Estimates, from a fitted model

Columns: ML-estimated linear thermal expansion coefficient [ppm/°C]; ML-estimated thermal conductivity [W/(m K)]; ML-estimated atomic volume [Å^3]; ML-estimated highest phonon frequency [cm⁻¹]
Ni<sub>0.1</sub>Zn<sub>0.9</sub>O: 5.6 12.0 11.74 590
CuIr<sub>1.25</sub>Rh<sub>0.75</sub>S<sub>4</sub>: 8.0 4.41 16.91 397
Mn<sub>4</sub>Ge<sub>7</sub>: 18 7.9 14.87 266
Au<sub>0.86</sub>V<sub>0.14</sub>: 16 21.2 16.63 183
Y2NiO4 [Fd-3m]: 11 3.70 12.20 695
CuRe<sub>1.96</sub>Ir<sub>0.04</sub>O<sub>8</sub>: 14 2.47 16.26 1054
BiSOs [P21/c]: 8 6.5 19.45 393
Cs<sub>3</sub>Na(WO<sub>4</sub>)<sub>2</sub>: 29 1.03 20.5 919
Ag<sub>2</sub>PtF<sub>5</sub>: 22 0.88 14.33 544
LiSiHg<sub>2</sub>H<sub>3</sub>O<sub>6</sub>: 15 1.32 11.03 2256
Rb<sub>3</sub>NiI<sub>2</sub>Cl<sub>3</sub>: 34 0.66 34.7 275
Ho<sub>3</sub>Al<sub>3</sub>In<sub>2</sub>O<sub>12</sub>: 7.4 4.68 11.82 796
LuInO<sub>3</sub>: 7.6 11.8 13.58 630
AgGe2P3: 7.7 3.79 20.4 416
Hf<sub>3</sub>Pt: 8.0 7.5 19.81 197
Ba0.65Ca0.35SiO3: 12 1.66 14.60 1079
I0.9Br0.1: 57 0.60 42.7 214
Al<sub>3</sub>SbAs<sub>2</sub>: 4.3 24.7 24.6 369
Ba<sub>6</sub>Sr<sub>3</sub>Tl<sub>6</sub>As<sub>4</sub>O<sub>28</sub>: 11 1.47 15.43 778
GaVO<sub>4</sub> (gallium orthovanadate): 7.5 3.86 11.91 990
Yb<sub>2</sub>Nd<sub>6</sub>Ni<sub>3</sub>Sn<sub>2</sub>O<sub>19</sub>: 9 2.73 12.64 683
Ba<sub>3</sub>O<sub>4</sub>: 16 1.31 19.54 571
NaLa<sub>3</sub>O<sub>5</sub>: 14 1.87 15.77 571
Zr3GeC2: 7.5 27.0 15.05 600
TaAl<sub>4</sub>H<sub>3</sub>O<sub>10</sub>: 9 3.44 8.76 1774
trigonal Mn<sub>1.96</sub>Ni<sub>0.04</sub>N<sub>0.636</sub>C<sub>0.204</sub> [P-31m]: 16 6.2 10.58 706
Mn2.5Ga0.25Ge0.75: 17 6.4 13.71 302
Fe<sub>2</sub>P<sub>0.054</sub>C<sub>0.216</sub>N<sub>0.65</sub>: 17 4.46 9.92 801
TiO<sub>0.768</sub>N<sub>0.192</sub>: 11 13.0 10.20 605
BaGdNiO4: 12 5.1 13.63 618
Cu11Cr19: 13 15.3 12.47 300
F (elemental fluorine): 44 2.33 15.15 1108